Surrogate-model predictions

Compound	Method	Remark	Work of separation W_sep [J m-2]
FeCo(110) [Pm-3m] covered by Ac(100) [Fm-3m]	estimated r2SCAN+rVV10	-	2.77
SrMg2Sb2(0001) [P-3m1] covered by KPrO2(0001) [R-3m]	estimated r2SCAN+rVV10	-	0.35
Pnma IrSi(010) on P-3m1 PtSe2(0001)	estimated r2SCAN+rVV10	-	1.35
RuAs2(101) [Pnnm] covered by TiB2(10-12) [P6/mmm]	estimated r2SCAN+rVV10	this method failed a lab check: work of separation	3.4
P63/mmc Ta2GaC(0001) on Fm-3m Li2Te(110)	estimated r2SCAN+rVV10	this method failed a lab check: work of separation	1.47
Tl2PtCl6(111) [Fm-3m] covered by Pr2O2Te(101) [I4/mmm]	estimated r2SCAN+rVV10	-	0.73
Cd(0001) on RhSi(110)	estimated r2SCAN+rVV10	this method has passed no lab check, and failed one on pairs that react	1.56
SiSe2(100) [Ibam] covered by Ti(10-10) [P63/mmc]	estimated r2SCAN+rVV10	this method failed a lab check: work of separation	2.49
Na3Sb(0001) [P63/mmc] covered by ErMg(111) [Pm-3m]	estimated r2SCAN+rVV10	this method failed a lab check: work of separation	1.13
Ba5Sb4(100) [Cmce] covered by HfB2(10-11) [P6/mmm]	estimated r2SCAN+rVV10	this method failed a lab check: work of separation	1.88
IrAs3(110) [Im-3] covered by AcH2(110) [Fm-3m]	estimated r2SCAN+rVV10	this method failed a lab check: work of separation	2.34
Ti2O(10-10) [P-3m1] covered by CuAl2(110) [I4/mcm]	estimated r2SCAN+rVV10	-	3.73
RbAu(100) [Pm-3m] covered by PbTiO3(100) [P4mm]	estimated r2SCAN+rVV10	-	0.7
Ga(010) on Ta2O5(111)	estimated r2SCAN+rVV10	this method failed a lab check: a work of adhesion's change between two substrates	0.87
Imm2 SrSi6N8(100) on I41/a HfGeO4(001)	estimated r2SCAN+rVV10	-	2.68
TaO2(110) [P42/mnm] covered by ZrSi2(021) [Cmcm]	estimated r2SCAN+rVV10	-	1.53